These notes report only estimates from a machine-learned model of what the named methods would give, not calculations or measurements. Some random noise has been added.

Checked the surrogate DFT-HSE06 interstitial trapping energy for the complex formed when the W interstitial joins a vacancy decorated with one Ga on adjacent substitutional sites in diamond cubic Si (remark: all defects neutral) and got 2.64 eV.
Entry for the complex formed by a tellurium substitutional and an interstitial cobalt atom in α-Ge: surrogate DFT-HSE06 binding energy (energy cost of separating the pair) for neutral pair from neutral constituents = about 0.9 eV.
Q: What is the surrogate DFT-HSE06 binding energy of the added interstitial for a single Pd interstitial attached to a monovacancy with two Te substituted in its first shell in Ge (remark: all defects neutral)? A: 2.08 eV.
Evaluating the complex binding energy for neutral pair from neutral constituents (> 0 is attractive) for a substitutional Ca impurity neighboring a S interstitial defect (Ca_Ge–S_i) in diamond-cubic Ge with surrogate DFT-HSE06 gives 1.68 eV.
Surrogate DFT-HSE06 binding energy (positive if they attract) (between neutral defects) for Sr on Si's site next to interstitial Hf in zinc-blende SiGe (F-43m, an ordered alloy): about 2.3 eV.
Modelling the Ru_i–Se_Ge center in diamond-cubic germanium with surrogate DFT-HSE06, one finds that the binding energy (positive if they attract) (between neutral defects) is about 1.4 eV.
Result for tin on the silicon site paired with tantalum on the germanium site in zinc-blende SiGe (F-43m, ordered alloy structure), surrogate DFT-HSE06 level, pair binding energy (isolated defects minus complex) for neutral defects: 0.6 eV.
Property: binding energy (positive if they attract) (between neutral defects); system: interstitial B next to interstitial Zr in zinc-blende SiGe (F-43m, an ordered alloy); surrogate DFT-HSE06 value: about 1.8 eV.
The predicted binding energy (neutral defects, positive if bound) for the W(Ge)–Pt(Ge) pair in Ge, using surrogate DFT-HSE06, is 0.3 eV.
In surrogate DFT-HSE06, the pairing energy (energy released on pairing) for neutral defects associated with a Ru_Ge-Ti_i pair in Ge is 1.97 eV.
Q: What is the surrogate DFT-HSE06 stepwise interstitial binding energy for the complex formed when Zr at an interstitial site joins the Sb2V complex in diamond cubic Si (Fd-3m) (remark: all defects neutral)? A: 2.6 eV.
This section concerns the vacancy-dopant cluster BeZnV in Si-I, whose cluster binding energy (isolated neutral vacancy and dopants minus the neutral cluster) in surrogate DFT-HSE06 is 3.25 eV.
Note on a B interstitial defect next to a Cr atom occupying a Si lattice site in zinc-blende Si<sub>0.5</sub>Ge<sub>0.5</sub> (compositionally ordered alloy): pair binding energy for neutral defects (positive if bound) with surrogate DFT-HSE06 is 2.6 eV.
Going by surrogate DFT-HSE06, the interstitial trapping energy for diamond-cubic Ge (Fd-3m) containing interstitial S attached to the Si4V cluster (remark: all defects neutral) should be about 3.7 eV.
Applied to a Zn–H defect pair (Zn_Ge–H_i) in zinc-blende SiGe (ordered alloy), surrogate DFT-HSE06 gives the pair binding energy (neutral pair from neutral constituents, positive means attraction) as about 1.8 eV.
The predicted binding energy (positive if they attract) (between neutral defects) for the Bi-S pair (Bi<sub>Ge</sub>–S<sub>i</sub>) in diamond-cubic germanium, using surrogate DFT-HSE06, is about 0.7 eV.
In the surrogate DFT-HSE06 description of zinc on the silicon site paired with iron on the silicon site in zinc-blende SiGe (F-43m, cubic, ordered arrangement of the alloy atoms), the binding energy E_b (energy cost of separating the pair) for neutral defects is 0.6 eV.
Here the binding energy E<sub>b</sub> for neutral pair from neutral constituents (positive if bound) for a nearest-neighbor Be<sub>Si</sub>–N<sub>i</sub> pair in diamond cubic Si is given by surrogate DFT-HSE06 as 2.7 eV.
